compound, space group, method, result
hexagonal BaTa₂Ge₉, "P6/mmm, No. 191", ML-DFT-r2SCAN, color coordinate L* 79.9
"rhombohedral BaSnF₆(01-12)/orthorhombic BaTiO₃(010) heterojunction, fit 2", -, ML-r²SCAN+rVV10 with HSE06 band edges, CBM of BaSnF₆ relative to BaTiO₃ 0.51 eV
cubic TaPtAuZn, "F-43m, No. 216", ML-DFT-r2SCAN, reflectance at the dip 39.4 %
Mg4ZnCdS6, Cmm2, ML-DFT-r2SCAN, total infrared intensity 4096 km/mol